ML-r2SCAN+rVV10 gives amorphous carbon-hydrogen (58 at.% C and 42 at.% H, 2.372 g/cm3) (remark: a learned potential made the glass) a formation energy per atom of 0.2 eV atom⁻¹. ML-r2SCAN+rVV10 predicts that RbZrTlBiAsSe<sub>3</sub> (space group P-1, #2) has an ε(0) of 25. ML-r2SCAN gives ZnCd<sub>8</sub>Hg<sub>7</sub>S<sub>16</sub> (space group I4<sub>1</sub>/a, #88) a K<sub>0</sub> of 59 GPa. ML-HSE06 gives BaGa<sub>2</sub>GeSe<sub>5</sub> (space group Pmna, #53) an ε<sub>∞</sub> of 6.4. ML-r2SCAN gives amorphous Ca68P18Ge10Fe4 oxide (remark: a learned potential made the glass) a static relative permittivity of 11. ML-r2SCAN gives the RhGa<sub>2</sub>(301) surface (space group I4/mcm, #140) an E<sub>vac</sub> − E<sub>F</sub> of 4.5 eV. ML-r2SCAN with HSE06 band edges predicts that the interface between Pt<sub>7</sub>Cu and α-Ga<sub>2</sub>O<sub>3</sub>(0001) (remark: this method failed a lab check) has an electron barrier height of 1.7 eV. ML-LDA predicts that the osmium digermanide(101) surface (space group Cmce, #64) has an E<sub>vac</sub> − E<sub>F</sub> of 4.9 eV. ML-HSE06 + SOC predicts that the junction between In<sub>x</sub>Ga<sub>1−x</sub>As (x = 0.75) and In<sub>0.125</sub>Ga<sub>0.875</sub>As<sub>0.5</sub>P<sub>0.5</sub> (substrate: AlAs<sub>0.8125</sub>P<sub>0.1875</sub>(110)) (remark: this method failed a lab check) has a valence band offset (In<sub>0.75</sub>Ga<sub>0.25</sub>As relative to In<sub>0.125</sub>Ga<sub>0.875</sub>As<sub>0.5</sub>P<sub>0.5</sub>) of 0.6 eV. ML-r2SCAN+rVV10 predicts that the CuAl<sub>5</sub>(102) surface (space group P4/mmm, #123) has an E<sub>vac</sub> − E<sub>F</sub> of 4.2 eV. ML-HSE06 gives lead replacing bismuth in half-Heusler DyNiBi (remark: further charges may be stable; 4f levels left out) a transition level ε(-/0) measured from the VBM of 0.0 eV. ML-r2SCAN predicts that Ca<sub>4</sub>Sc<sub>3</sub>Se<sub>4</sub> (space group Pm-3m, #221) has a K<sub>0</sub> of 52 GPa.